# Machine-learning estimates for real and hypothetical materials (not first-principles results)

With ML-DD-RSH-CAM, we obtain for P-site S in Cd₂GeP₄ (No. 62) (remark: further charges may be stable) a donor level (1+/0) above E_v of 1.23 eV.

Calculations on Gd₃GaO₆(110) on top of Sc₂O₂S(0001) with ML-r2SCAN+rVV10 (remark: this method failed a lab check) yield a W_sep of 1.15 J/m².